compound  method  remark  E_c − E_F at the interface [eV]
Ga2AsSb(001)/Mg2Au interface  ML-r2SCAN with HSE06 band edges  this method failed a lab check  0.03